Surrogate-model predictions

| Crystal | Functional | Remark | Work of separation [J/m²] |
|---|---|---|---|
| orthorhombic NiSb2(010) on cubic YPt2(110) | ML-estimated r2SCAN+rVV10 | - | 2.4 |
| tetragonal CoGa3(111) on hexagonal CdSe(0001)A | ML-estimated r2SCAN+rVV10 | this method failed a lab check: work of separation | 1.3 |